Estimated by a model fitted to DFT

1. Pmmn RuB2(100) on Fm-3m Al(100): surrogate r²SCAN+rVV10 work of separation 2.8 J/m²
2. film of cubic Pd$_{13}$Te$_{3}$(100) on cubic LaSb(100): surrogate r²SCAN+rVV10 work of separation 2.4 J/m²
3. film of hexagonal Nb$_{4}$AlC$_{3}$(0001) on hexagonal GaN(0001)A: surrogate r²SCAN+rVV10 (remark: this method failed a lab check: work of separation) work of separation 4.3 J/m²
4. Pa-3 PtP2(100) on P4/nmm NdSF(001): surrogate r²SCAN+rVV10 work of separation 1.2 J/m²
5. film of CsCl-type NdHg(110) on cubic MgPd(110): surrogate r²SCAN+rVV10 work of separation 2 J/m²
6. film of orthorhombic Ag$_{3}$PS$_{4}$(100) on orthorhombic BaB$_{2}$Se$_{6}$(001): surrogate r²SCAN+rVV10 work of separation 0.3 J/m²
7. film of tetragonal Ta$_{2}$B(101) on trigonal SrMg$_{2}$Bi$_{2}$(10$\bar{1}$1): surrogate r²SCAN+rVV10 (remark: this method failed a lab check: work of separation) work of separation 2 J/m²
8. K₂PtCl₄ (001)/Cs₂HgO₂ (001) stack: surrogate r²SCAN+rVV10 work of separation 0.4 J/m²
9. film of fcc Pd(111) on cubic CuI(111)A: surrogate r²SCAN+rVV10 (remark: this method failed a lab check: work of separation) work of separation 1.2 J/m²
10. film of perovskite LaRhO$_{3}$(001) on cubic MgAl$_{2}$O$_{4}$(110): surrogate r²SCAN+rVV10 work of separation 2.9 J/m²
11. P-3m1 Tm2O2S(0001) on Fdd2 PtF4(110): surrogate r²SCAN+rVV10 work of separation 1.1 J/m²
12. Cmcm NbB(010) on P-3m1 ZrS2(0001): surrogate r²SCAN+rVV10 (remark: this method failed a lab check: work of separation) work of separation 2.4 J/m²
13. film of cubic HfN(100) on γ-AgI(100): surrogate r²SCAN+rVV10 (remark: this method failed a lab check: work of separation) work of separation 0.9 J/m²
14. film of monoclinic Zn$_{2}$V$_{2}$O$_{7}$(021) on cubic Y$_{2}$O$_{3}$(110): surrogate r²SCAN+rVV10 work of separation 0.9 J/m²
15. Sn(100) on Si3N4(10−10) (β-silicon nitride structure): surrogate r²SCAN+rVV10 (remark: this method failed its lab check) work of separation 1 J/m²
16. film of MoSi2-type TaNi$_{2}$(001) on pyrite-type PdSb$_{2}$(110): surrogate r²SCAN+rVV10 work of separation 3.2 J/m²
17. film of hexagonal MoN(10$\bar{1}$0) on cubic LuMg(100): surrogate r²SCAN+rVV10 work of separation 3.6 J/m²
18. film of β-Mo$_{2}$N(100) on orthorhombic CoGe$_{2}$(201): surrogate r²SCAN+rVV10 work of separation 2.7 J/m²
19. film of bcc V(111) on cubic LaAlO$_{3}$(110): surrogate r²SCAN+rVV10 (remark: this method failed a lab check: work of separation) work of separation 2.2 J/m²
20. film of cubic YMg(100) on tetragonal BaO$_{2}$(001): surrogate r²SCAN+rVV10 (remark: this method failed a lab check: work of separation) work of separation 7.6 J/m²
21. film of CsCl-type TbZn(111) on tetragonal Ta$_{5}$Ge$_{3}$(110): surrogate r²SCAN+rVV10 work of separation 3.4 J/m²
22. film of cubic ScPt(110) on fcc Ag(111): surrogate r²SCAN+rVV10 work of separation 2.2 J/m²
23. film of tetragonal Ta$_{2}$B(001) on cubic CsCl(100): surrogate r²SCAN+rVV10 (remark: this method failed a lab check: work of separation) work of separation 0.9 J/m²
24. film of NaCl-type ThGe(100) on hexagonal Zr(10$\bar{1}$1): surrogate r²SCAN+rVV10 work of separation 2.8 J/m²